Estimated by a model fitted to DFT

film of AgCu2PS4(010) on RbN3(100); surrogate r2SCAN+rVV10; separation work 0.41 J m-2
I41md NbP(103) on R-3m BaNiF6(10-10); surrogate r2SCAN+rVV10 (remark: this method failed a lab check: work of separation); separation work 1.51 J m-2
film of Si(110) on CaMg2As2(0001); surrogate r2SCAN+rVV10; separation work 1.1 J m-2
film of VH2(111) on TaMoN(001); surrogate r2SCAN+rVV10; separation work 1.65 J m-2
film of SrHfO3(001) on ZnGa2O4(110); surrogate r2SCAN+rVV10; separation work 2.74 J m-2
film of GaF3(01-12) on Ca2Sn(100); surrogate r2SCAN+rVV10; separation work 1.26 J m-2
film of Ge4As2Te7(0001) on InTaO4(010); surrogate r2SCAN+rVV10; separation work 0.47 J m-2
R-3m Bi4Se3(0001) on I-42d CuPN2(100); surrogate r2SCAN+rVV10 (remark: this method failed a lab check: work of separation); separation work 1.11 J m-2